At the ML-r2SCAN level, the Au host with Ta solute at T = 400 K shows a free energy of segregation to grain boundaries of -0.19 eV.

At the ML-HSE06 level, Ca₂NpO₅ (C2/c, monoclinic) shows an estimated band gap of 4.07 eV.

At the ML-r2SCAN level, LaAu₁₁Ge (R3̄, rhombohedral) shows an estimated band gap of 0.00 eV.

At the ML-r²SCAN with HSE06's shift level, a-Sn₀.₅₅Al₀.₂₆Zn₀.₁₉O₁.₆₈ (remark: a learned potential made the glass; this method failed a lab check) shows an estimated Tauc gap of 2.66 eV.

At the ML-r2SCAN level, BaGe₂F₁₀ (C2/c, monoclinic) shows an energy of formation of -3.07 eV/atom.

At the ML-r²SCAN with HSE06 band edges level, a lithium-site vacancy in Li₂Ag₂MoO₅ (P1, triclinic) (growth conditions most conducive to defect formation) (remark: further charges may be stable) shows a formation energy with Fermi level in mid gap of 0.36 eV.

At the ML-r2SCAN level, amorphous silicon scandium titanium oxynitride (Sc/(Si+Sc+Ti) = 0.24, Ti/(Si+Sc+Ti) = 0.06, N/(N+O) = 0.24) (remark: a learned potential made the glass) shows an estimated gap with tail states of 2.64 eV.

At the ML-r2SCAN level, amorphous As4Se96 (remark: a learned potential made the glass) shows a static dielectric constant of 8.3.